{"formula": "NaI(110)/Li3P(0001)", "xc": "ML-r2SCAN+rVV10 with HSE06 band edges", "barrier height for holes going from NaI to Li3P [eV]": -2.40}
{"formula": "Mg3NF3(100)/ZnSnSb2(100)", "xc": "ML-r2SCAN+rVV10 with HSE06 band edges", "barrier height for holes going from Mg3NF3 to ZnSnSb2 [eV]": -2.96}
{"formula": "Pbca ZnSb(010) on P-3m1 HfSe2(0001)", "xc": "ML-r2SCAN+rVV10 with HSE06 band edges", "barrier height for holes going from ZnSb to HfSe2 [eV]": 0.79}
{"formula": "BP(110)/rhombohedral MoS2(0001)", "xc": "ML-r2SCAN+rVV10 with HSE06 band edges", "barrier height for holes going from BP to MoS2 [eV]": -0.34}
{"formula": "BaB2Se6(001)/GdAgO2(10-10) [P6_3/mmc]", "xc": "ML-r2SCAN+rVV10 with HSE06 band edges", "remark": "4f levels left out", "barrier height for holes going from BaB2Se6 to GdAgO2 [eV]": 0.39}
{"formula": "InSb(110)/FeSe2(010)", "xc": "ML-r2SCAN+rVV10 with HSE06 band edges", "barrier height for holes going from InSb to FeSe2 [eV]": 0.38}
{"formula": "Li2S(110)/Ba3W2O9(11-23)", "xc": "ML-r2SCAN+rVV10 with HSE06 band edges", "barrier height for holes going from Li2S to Ba3W2O9 [eV]": 2.02}
{"formula": "Fm-3m BaS(100) on I4/mmm Rb2CaH4(001), fit 2", "xc": "ML-r2SCAN+rVV10 with HSE06 band edges", "barrier height for holes going from BaS to Rb2CaH4 [eV]": 0.54}
{"formula": "KMgF3(110)/WS2(0001)", "xc": "ML-r2SCAN+rVV10 with HSE06 band edges", "barrier height for holes going from KMgF3 to WS2 [eV]": -5.08}
{"formula": "Li2Se(110)/BaZrO3(100)", "xc": "ML-r2SCAN+rVV10 with HSE06 band edges", "barrier height for holes going from Li2Se to BaZrO3 [eV]": 1.99}
{"formula": "AlGaAs2(100) [zincblende (110)]/Mg3Sb2(10-11)", "xc": "ML-r2SCAN+rVV10 with HSE06 band edges", "barrier height for holes going from AlGaAs2 to Mg3Sb2 [eV]": -0.54}
{"formula": "Ba3P4(010)/GaBO3(10-14)", "xc": "ML-r2SCAN+rVV10 with HSE06 band edges", "barrier height for holes going from Ba3P4 to GaBO3 [eV]": 4.67}